The following values are all machine-learning estimates of the named functional's results, rather than calculations or measurements. Some random noise has been added.

Entry for the Cr interstitial added to a vacancy with three Zn on neighbouring lattice sites in Ge: estimated HSE06 capture energy (drop in energy on adding one neutral interstitial to the neutral cluster) = 1.95 eV.
The incremental interstitial binding energy that estimated HSE06 assigns to Si (Fd-3m) containing an extra N atom between lattice sites attached to the Ge4V cluster (remark: all defects neutral) is about 2.61 eV.
Turning to germanium with the Pd_Ge substitutional defect sitting right next to Br at a site normally held by Ge (remark: all defects neutral), the estimated HSE06 defect-pair binding energy amounts to 2.2 eV.
For a system consisting of interstitial Zn added to a monovacancy with three In substituted in its first shell in Ge (Fd-3m), the estimated HSE06 neutral-interstitial binding energy is about 2.3 eV.
The estimated HSE06 result for the pair binding energy (neutral charge states, negative if unbound) of a complex of an interstitial Ta atom and interstitial Pt at nearest-neighbour separation in Si is 0.78 eV.
For reference, the estimated HSE06 neutral-pair binding energy for a single B interstitial next to one Cr atom in an interstitial position in SiGe is 1.9 eV.
Estimated HSE06 puts the pairwise binding energy for the first-neighbour pair formed by one Co atom in place of a host Ge atom and Li on a host lattice site in germanium (remark: all defects neutral) at 0.8 eV.
Estimated defect-defect binding energy for the first-neighbour pair formed by a single Cr atom replacing Si and an interstitial H atom in Si (Fd-3m) (remark: all defects neutral) (estimated HSE06): about 2.3 eV.
In the case of a dopant-vacancy complex of composition NBi3V in Si (Fd-3m), the total binding energy (fully separated minus clustered, neutral charge states throughout) from estimated HSE06 is 7.70 eV.
In the estimated HSE06 description of Au occupying one Si site immediately neighbouring the Al_Si substitutional defect in silicon, the neutral complex binding energy is 0.7 eV.
